compound; symmetry; case; theory; remark; result
TiFe5; F-43m; -; ML-r2SCAN, from the Fermi surface; -; average unscreened plasma frequency 3.69 eV
Ba6SrZr(BO3)6; R-3; B vacancy; ML-HSE06 hybrid DFT; further charges may be stable; (+1/0) CTL above the VBM 1.56 eV
Sc2Ba5Ge6Se11; P-1; -; ML-r2SCAN meta-GGA; -; effective mass of holes 1.38 mₑ
Ga2InVSb4; C222_1; -; ML-HSE06 hybrid DFT; -; predicted VBM–CBM gap 0.47 eV
LaSbTiO6; P-31c; -; ML-r2SCAN, quasi-harmonic to first order; -; r2SCAN-calculated average linear thermal expansivity at room temperature 5.0 ppm/K
BaBePH4NO10; P-1; -; ML-r2SCAN meta-GGA; -; effective mass of holes 14.1 mₑ
Zr15CrPb16O48; P1; -; ML-r2SCAN meta-GGA; -; clamped-ion dielectric permittivity ε(∞) 5.60
tau-Co21V2B6; -; -; ML-GGA-PBEsol; -; incompressibility 278 GPa